Surrogate-model predictions

Ce(001) on VSi-ended V3Si(001) (A15 structure) | ML-estimated r2SCAN+rVV10 (remark: this method has passed no lab check, and failed one on pairs that react) | interfacial work of separation 3.07 J/m2
film of tetragonal CuInTe2(103) on orthorhombic OsAs2(010) | ML-estimated r2SCAN+rVV10 | interfacial work of separation 1.03 J/m2
film of tetragonal NbTe4(100) on cubic ScPdSb(110) | ML-estimated r2SCAN+rVV10 (remark: this method failed a lab check: work of separation) | interfacial work of separation 1.18 J/m2
film of orthorhombic V3B4(110) on tetragonal AuI(001) | ML-estimated r2SCAN+rVV10 (remark: this method failed a lab check: work of separation) | interfacial work of separation 0.74 J/m2
Fm-3m Yb(111) on P63mc Ru7B3(0001) | ML-estimated r2SCAN+rVV10 | interfacial work of separation 3.78 J/m2
film of cubic ThSe(100) on cubic TbZn(110) | ML-estimated r2SCAN+rVV10 | interfacial work of separation 1.54 J/m2
film of monoclinic V2O5(001) on cubic Li2S(111) | ML-estimated r2SCAN+rVV10 | interfacial work of separation 0.54 J/m2
Pnma TiB(001) on Fm-3m Na2Te(110) | ML-estimated r2SCAN+rVV10 (remark: this method failed a lab check: work of separation) | interfacial work of separation 1.21 J/m2
film of orthorhombic PtF4(010) on tetragonal HfO2(101) | ML-estimated r2SCAN+rVV10 | interfacial work of separation 0.76 J/m2
film of cubic CoAl(100) on hexagonal YCu5(10-10) | ML-estimated r2SCAN+rVV10 | interfacial work of separation 4.09 J/m2
film of orthorhombic ScSi(010) on hexagonal Ti5Si3(0001) | ML-estimated r2SCAN+rVV10 | interfacial work of separation 2.54 J/m2
film of cubic NiMnSb(111) on monoclinic MoO2(010) | ML-estimated r2SCAN+rVV10 | interfacial work of separation 2.17 J/m2
film of cubic HfW2(110) on cubic MgPd(110) | ML-estimated r2SCAN+rVV10 | interfacial work of separation 3.53 J/m2
film of tetragonal NbPd3(101) on orthorhombic Ca2Sn(100) | ML-estimated r2SCAN+rVV10 (remark: this method failed a lab check: work of separation) | interfacial work of separation 2.12 J/m2
film of cubic Ag(110) on cubic DyH2(111) | ML-estimated r2SCAN+rVV10 | interfacial work of separation 1.65 J/m2
Hf(0001) coating on MoN-terminated δ-MoN-type MoN(11−20) | ML-estimated r2SCAN+rVV10 (remark: this method has passed no lab check, and failed one on pairs that react) | interfacial work of separation 4.67 J/m2
film of tetragonal LaOCl(001) on tetragonal LaCuOSe(102) | ML-estimated r2SCAN+rVV10 | interfacial work of separation 0.59 J/m2
film of cubic TbHg(111) on orthorhombic ScSi(010) | ML-estimated r2SCAN+rVV10 | interfacial work of separation 2.01 J/m2
R-3m RbLuO2(0001) on R-3c InF3(01-12) | ML-estimated r2SCAN+rVV10 | interfacial work of separation 0.6 J/m2
film of tetragonal Ta2Si(112) on cubic Cr(110) | ML-estimated r2SCAN+rVV10 | interfacial work of separation 3.85 J/m2
P6/mmm MgB2(10-11) on P63/mmc ZrNi3(10-10) | ML-estimated r2SCAN+rVV10 | interfacial work of separation 3.84 J/m2
film of cubic HfIr3(100) on TiO2(112) [I41/amd] | ML-estimated r2SCAN+rVV10 (remark: this method failed a lab check: work of separation) | interfacial work of separation 2.4 J/m2
film of tetragonal ZrS(001) on hexagonal CuScO2(11-22) | ML-estimated r2SCAN+rVV10 (remark: this method failed a lab check: work of separation) | interfacial work of separation 0.97 J/m2
Fm-3m Pd(111) on I-42d CuGaS2(103) | ML-estimated r2SCAN+rVV10 (remark: this method failed a lab check: work of separation) | interfacial work of separation 2.16 J/m2